Q: What does ML-HSE06 + SOC give for In0.625Ga0.375As/Cd0.125Mg0.875Se, strained to InP (001) (remark: this method failed a lab check)?
A: The valence-band edge of In0.625Ga0.375As above that of Cd0.125Mg0.875Se is 1.64 eV.

Q: What does ML-HSE06 + SOC give for InP/In0.25Al0.5625Ga0.1875As0.5Sb0.5 on InAs(001) (remark: this method failed a lab check)?
A: The valence-band edge of InP above that of In0.25Al0.5625Ga0.1875As0.5Sb0.5 is -0.41 eV.

Task: estimate the ML-HSE06 + SOC result for AlP0.8125Sb0.1875/Si, strained to AlP0.8125Sb0.1875 (110) (remark: this method failed a lab check).
Answer: valence-band edge of AlP0.8125Sb0.1875 above that of Si -0.30 eV

Task: estimate the ML-HSE06 + SOC result for GaP/AlAs0.875P0.125, strained to In0.5Ga0.5As (110) (remark: this method failed a lab check).
Answer: valence-band edge of GaP above that of AlAs0.875P0.125 0.31 eV

Task: estimate the ML-HSE06 + SOC result for In0.125Ga0.875As/Al0.75Ga0.25As0.5625Sb0.4375, strained to GaSb (001) (remark: this method failed a lab check).
Answer: valence-band edge of In0.125Ga0.875As above that of Al0.75Ga0.25As0.5625Sb0.4375 0.20 eV

Task: estimate the ML-HSE06 + SOC result for Ge/Al0.5Ga0.5As0.25Sb0.75, strained to InP (001) (remark: this method failed a lab check).
Answer: valence-band edge of Ge above that of Al0.5Ga0.5As0.25Sb0.75 0.28 eV

Task: estimate the ML-HSE06 + SOC result for GaP0.375Sb0.625/In0.3125Al0.6875As0.5625Sb0.4375 on In0.625Ga0.375As(001) (remark: this method failed a lab check).
Answer: valence-band edge of GaP0.375Sb0.625 above that of In0.3125Al0.6875As0.5625Sb0.4375 0.29 eV

Task: estimate the ML-HSE06 + SOC result for Al0.3125Ga0.6875As/Al0.375Ga0.625As0.75Sb0.25 on GaAs(001) (remark: this method failed a lab check).
Answer: valence-band edge of Al0.3125Ga0.6875As above that of Al0.375Ga0.625As0.75Sb0.25 -0.39 eV